Q: What does ML-r²SCAN+rVV10 with HSE06 band edges give for Pm-3m Sr3SnO(100) on top of Fm-3m K2Te(111) (remark: this method failed a lab check)?
A: The electron barrier is 0.15 eV.

Q: What does ML-DFT-r2SCAN give for NiGa2Sc6 in P-62m?
A: The bulk modulus is 79 GPa.

Q: What does ML-DFT-r2SCAN give for RaSr2Ge3O9 in C2/m, #12 (temperature: 300)?
A: The mean lattice thermal conductivity with one isotope of each element at 300 K by the Boltzmann equation in r2SCAN is 1.69 W/(m K).

Q: What does ML-r²SCAN+rVV10 give for a single iron impurity atom in arsenic in R-3m, #166?
A: The heat of solution from its element is 1.23 eV.